Within ML-r²SCAN, the (001) surface plane of tetragonal Te2Fe3In (No. 123) is found to have a work function of 4.22 eV. Within ML-r²SCAN, the GaN(000-1)/Co interface is found to have an interface energy of 2.75 J/m². Cu(111)/NbSi2(0001) was studied in ML-r2SCAN+rVV10 (remark: this method failed a lab check), where its work of separation equals 3.49 J/m². Within ML-r²SCAN, hexagonal BaFe3Si2 (No. 194) is found to have an energy of formation of -0.24 eV/atom. trigonal RaCaCr2O8 (No. 164) was studied in ML-r²SCAN, where its bulk modulus equals 51.4 GPa. the diamond(001)/PdSn3 interface was studied in ML-r2SCAN with HSE06 band edges (remark: this method failed a lab check), where its electron barrier equals 4.57 eV. Within ML-r2SCAN+rVV10 with HSE06 band edges, a TmMg(110)/Ag2BaSnSe4(010) Schottky contact (remark: this method failed a lab check; 4f levels left out) is found to have an electron barrier of 0.47 eV. Within ML-r2SCAN+rVV10, monoclinic Ni(Ge2H8P2)(Ge2O4) (No. 12) is found to have a hole mass of 1.42 m_e. Within ML-r2SCAN+rVV10, orthorhombic BiAl3O6 (No. 26) is found to have a predicted band gap of 3.61 eV. Within ML-r²SCAN, LaGa4Cd3 (P4/mmm) is found to have a phonon-limited resistivity at 300 K of 22.8 μΩ cm. HfZrTeN2 (C2/m) was studied in ML-r2SCAN+rVV10, where its energy of formation equals -1.64 eV/atom. tetragonal La15Ga2Te12Rh4 (No. 123) was studied in ML-r2SCAN+rVV10, where its shear modulus equals 27.9 GPa. Within ML-r2SCAN+rVV10 with HSE06 band edges, Ni(111)/Li2O(111) is found to have an electron barrier of 5.03 eV. Hg0.5Cd0.5Se/Hg0.625Cd0.375S0.875Se0.125, pseudomorphic on CdS0.125Se0.875(001) was studied in ML-HSE06+SOC (remark: this method failed a lab check), where its hole barrier from the first layer into the second equals 0.21 eV. the a-Al2O3–AgSr interface was studied in ML-r²SCAN (remark: a learned potential made the glass; this method failed a lab check), where its effective work function equals 3.28 eV. monoclinic Zn6TeO5 (No. 12) was studied in ML-HSE, where its predicted band gap equals 0.86 eV.